# Learned estimates of DFT results (not calculations)

Compound	Symmetry	Method	Remark	Result
Ge11Ir5O32(001) slab	Pmm2, No. 25	ML-RPBE	-	Cl adsorption energy (RPBE) 0.66 eV
Cs6Ca4Pt6S2O25	P-1, No. 2	ML-rev-vdW-DF2	-	formation energy from the elements -1.57 eV per atom
BaZn3Cd5Ag2	Pm, No. 6	ML-DFT-r2SCAN	-	ωp 4.57 eV
Mo3S4	P-1, No. 2	ML-DFT-r2SCAN	-	bulk modulus K 120 GPa
CaW2Si(101) slab	Pnma, No. 62	ML-DFT-r2SCAN	-	energy of adsorption of OOH (r²SCAN meta-GGA) 1.41 eV
ordered K0.875Na0.125AgSeO4	P31c, No. 159	ML-DFT-r2SCAN	-	effective hole mass 5.3 m₀
Ra2SmAl3O8	Pn-3m	ML-DFT-HSE06	-	optical dielectric constant 3.17
In0.75Ga0.25P/In0.0625Al0.9375As on GaAs(110)	-	ML-HSE06 with spin–orbit coupling	this method failed a lab check	valence band lineup (In0.75Ga0.25P measured from In0.0625Al0.9375As) 0.12 eV
ReMnY4(012) slab	Pmmn, No. 59	ML-DFT-r2SCAN	-	specific surface energy 1.16 J/m^2
ScHfPd2Al4	Amm2, No. 38	ML-DFT-r2SCAN	-	ωp 3.42 eV
WSi2N4 monolayer on a Re(10-10) electrode	-	ML-r2SCAN+rVV10	-	unrelaxed W_sep 0.52 J/m^2
CrSi in contact with Si(111), with interfacial S	-	ML-r2SCAN with HSE06 band edges	this method failed a lab check	n-type Schottky barrier 0.38 eV
CsSnSb2Pd2(113) slab	P4mm, No. 99	ML-RPBE	-	H adsorption energy (RPBE) 0.13 eV
melt-quenched amorphous magnesium zinc tellurium hafnium oxide (Zn/(Mg+Zn+Te+Hf) = 0.25, Te/(Mg+Zn+Te+Hf) = 0.22, Hf/(Mg+Zn+Te+Hf) = 0.17)	-	ML-r2SCAN+rVV10	a learned potential made the glass	energy of formation -2.39 eV per atom
junction between Al0.9375Ga0.0625As0.6875P0.3125 and AlAs on a (001) InP substrate	-	ML-HSE06 with spin–orbit coupling	this method failed a lab check	conduction band lineup (AlAs measured from Al0.9375Ga0.0625As0.6875P0.3125) 0.14 eV
Pm-3n Nb3Pt(100) on Fm-3m Cs2ZrCl6(100)	-	ML-r2SCAN+rVV10	this method failed a lab check	ideal work of separation 0.46 J/m^2